The (010) surface of GaAsO3 (Cm) (from the bulk band edges) was studied in ML-r²SCAN, where its valence band maximum below the vacuum level equals 7.0 eV.
Within ML-r²SCAN, hexagonal BaGa$_{2}$O$_{4}$(10-12) (P6$_{3}$) (from the bulk band edges) is found to have a valence band maximum below the vacuum level of 6.5 eV.
Within ML-r²SCAN, the (211) surface of Rb3HU2O8 (P1) (from the bulk band edges) is found to have a valence band maximum below the vacuum level of 5.2 eV.
Within ML-HSE, the (312) surface of BeSiAsP (I212121) (from the bulk band edges) is found to have a valence band maximum below the vacuum level of 5.7 eV.
Within ML-HSE, tetragonal LiCuI$_{2}$(110) (I-42d) (from the bulk band edges) is found to have a valence band maximum below the vacuum level of 6.2 eV.
rhombohedral Sr$_{4}$PdO$_{6}$(10-11) (R-3c) (from the bulk band edges) was studied in ML-HSE, where its valence band maximum below the vacuum level equals 4.9 eV.
The (221) surface of RaSr2P2O8 (Pm-3m) (from the bulk band edges) was studied in ML-HSE, where its valence band maximum below the vacuum level equals 6.5 eV.
The (001) surface of Cs2SrCl4 (I4/mmm) (from the bulk band edges) was studied in ML-HSE, where its valence band maximum below the vacuum level equals 7.1 eV.